an ML model of a learned potential predicts that amorphous Se0.66Te0.19As0.11Ga0.04 has a dens. of 4.59 g/cm³.